Estimates for ideal, clean interfaces

crystal, theory, remark, ideal work of separation [J/m²]
P4/mmm CoPt(001) on Fm-3m BaF2(110), ML-predicted r2SCAN+rVV10, this method failed a lab check: work of separation, 0.5
Ti-ended Ti5Si3(10−11)/CuAu(101) interface, ML-predicted r2SCAN+rVV10, "this method has passed no lab check, and failed one on pairs that react", 3.29
orthorhombic BaPd(010) on cubic Na(110), ML-predicted r2SCAN+rVV10, -, 0.45
monoclinic CuAl(10-1) on cubic Nb(111), ML-predicted r2SCAN+rVV10, -, 4.03
KBr(110)/Ag(001) interface, ML-predicted r2SCAN+rVV10, this method failed a lab check: a work of adhesion's change between two substrates, 0.43
orthorhombic WP2(010) on cubic Rh(100), ML-predicted r2SCAN+rVV10, -, 4.19
Fm-3m NiSi2(110) on P63/mmc NiAs(10-11), ML-predicted r2SCAN+rVV10, -, 2.3
cubic Pd(110) on tetragonal Si3Ge(112) [diamond structure (110)], ML-predicted r2SCAN+rVV10, this method failed a lab check: work of separation, 4.55
cubic LiZn(100) on tetragonal TaNi2(001), ML-predicted r2SCAN+rVV10, -, 3.57
cubic ThRh3(100) on monoclinic TaSb2(20-1), ML-predicted r2SCAN+rVV10, -, 3.45
Pm-3m YAg(110) on Fd-3m PrMg2(110), ML-predicted r2SCAN+rVV10, -, 1.98
tetragonal La2BiO2(101) on monoclinic B4C(010), ML-predicted r2SCAN+rVV10, this method failed a lab check: work of separation, 2